Surrogate-model predictions

## corundum (Al2O3), Li_Al–Cl_O center
surrogate HSE06 hybrid DFT results
remark: shallow levels aren't counted
(1+/0) thermodynamic transition level above the valence band edge: 1.26 eV

## bixbyite In2O3, Sn_In–Re_In center
ML-HSE06 hybrid DFT results
remark: shallow levels aren't counted
(2+/1+) thermodynamic transition level above the valence band edge: 2.49 eV

## anatase (O2Ti), Hf_Ti–C_O center
estimated HSE06 hybrid DFT results
remark: shallow levels aren't counted
(4+/1+) thermodynamic transition level above the valence band edge: 3.11 eV

## low quartz (O2Si), Sb_Si–Ge_Si center
ML-predicted HSE06 hybrid DFT results
remark: shallow levels aren't counted
(1+/1-) thermodynamic transition level above the valence band edge: 4.62 eV